Estimates for ideal, clean interfaces

F-43m SiC(111)B on P63mc GaN(0001)A; surrogate r2SCAN+rVV10; work of separation 6.4 J/m²